YCu₅(10-10) on top of tantalum oxynitride (111) was studied in ML-r²SCAN+rVV10 (remark: this method failed a lab check), where its work of separation equals 2.36 J/m². the In₀.₈₁₂₅Ga₀.₁₈₇₅As₀.₄₃₇₅P₀.₅₆₂₅/indium arsenide heterojunction, strained to InP (001) was studied in ML-HSE06 with spin–orbit coupling (remark: this method failed a lab check), where its electron barrier from the first layer into the second equals -0.31 eV. Within ML-r²SCAN, Ba in the Cu matrix (T = 700 K) is found to have a free energy of segregation to grain boundaries of -2.29 eV. Within ML-r²SCAN+rVV10, monoclinic Rb₃AmI₆ in C2 is found to have a hole mass of 6.1 m_e. the calcium hafnate/PbTi₀.₅Hf₀.₅O₃ heterojunction, strained to CaZr₀.₇₅Ti₀.₂₅O₃ (001) was studied in an ML model of a dielectric-dependent hybrid with spin–orbit coupling (remark: this method failed a lab check), where its hole barrier from the first layer into the second equals -1.37 eV. hexagonal LaMnHg(11-21) surface in P-62m was studied in ML-r²SCAN, where its surface energy equals 0.91 J/m2. A dilute Ge solute in P in R-3m was studied in ML-r²SCAN+rVV10, where its heat of solution from its element equals 0.46 eV. Sb in the Pd matrix (T = 900 K) was studied in ML-r²SCAN, where its free energy of segregation to grain boundaries equals -0.33 eV. amorphous Si₂₂.₈Y₁₀.₃Ti₃.₇O₅₂.₄N₁₀.₇ was studied in ML-HSE (remark: a learned potential made the glass), where its estimated gap with tail states equals 3.78 eV. Within ML-r²SCAN with HSE06's shift, amorphous Si70Hf20Zr8Bi2 oxynitride with 16% N (remark: a learned potential made the glass; this method failed a lab check) is found to have an estimated Tauc gap of 4.68 eV. Within ML-r²SCAN, cubic Hf₂Ti₃Sn₂Mo₃ in Im-3 is found to have an estimated band gap of 0.00 eV. triclinic CrMoO₆ in P1 was studied in ML-r²SCAN+U, where its static permittivity equals 14.6. the In₀.₄₃₇₅Ga₀.₅₆₂₅As₀.₁₂₅P₀.₈₇₅/Ge₀.₉₆₈₇₅Si₀.₀₃₁₂₅ heterojunction, strained to Ge (110) was studied in ML-HSE06 with spin–orbit coupling (remark: this method failed a lab check), where its hole barrier from the first layer into the second equals -0.91 eV. amorphous Zn-Sn-W-O (cation ratio Zn:Sn:W = 70:23:7) was studied in ML-r²SCAN+rVV10 (remark: a learned potential made the glass), where its Young's modulus equals 100 GPa. Within ML-r²SCAN with HSE06 band edges, a substitutional Nb impurity at the Zr site in orthorhombic CaZrO₃ in Pnma (remark: further charges may be stable) is found to have a transition level above valence band (+1/0) of 4.45 eV. tetragonal V₉O₂₁(PO₄) in I-4 was studied in ML-r²SCAN (remark: without LO-TO splitting), where its top optical phonon equals 1155 cm-1.